Machine-learning estimates, not calculations

estimated r2SCAN+rVV10 gives Cr$_{3}$Si(110) on ZrTe(10$\bar{1}$1) an interface separation energy of 3.5 J/m².